# Output of a DFT surrogate for materials that may not exist (not simulated directly)

ML-r²SCAN run on C1 Cd1 Ta2 [C2/m] finished: net spin moment = 0.000 μB per atom
ML-r²SCAN run on Ag8 Al3 Zr1 [P3m1] finished: imaginary dielectric function ε_2 (interband only) at 2 eV = 18.4
ML-r2SCAN+SOC run on Ag1 Lu1 Mn1 Te3 [Cc] finished: spin splitting of the conduction band = 1.7 meV
ML-r2SCAN+rVV10 shifted to the HSE06 gap run on C14H18P4O2 [P-1] finished: optical absorption edge at 1 μm⁻¹ (direct transitions only) = 4.18 eV
ML-r2SCAN+SOC run on KLiCdS2 [I-4m2] finished: conduction-band spin-splitting coefficient α = 0.0638 eV Å
ML-r²SCAN run on Au1 Ga2 Zn6 [Immm] finished: spectral reflectance R(λ) at 633 nm = 75.2 %
ML-r²SCAN run on CaScPt2Sn2 [P-3m1] finished: imaginary dielectric function ε_2 (interband only) at 2 eV = 13.7
ML-r²SCAN run on Ag3 Fe4 Mo2 V3 [C2/m] finished: spectral reflectance R(λ) at 550 nm = 58.1 %